SnSrBa₈Te₁₀ (space group I4) by ML-HSE06 -> refractive index 2.45
CaBaAs₂O₇ (space group P1̄) by ML-r2SCAN -> refractive index 1.72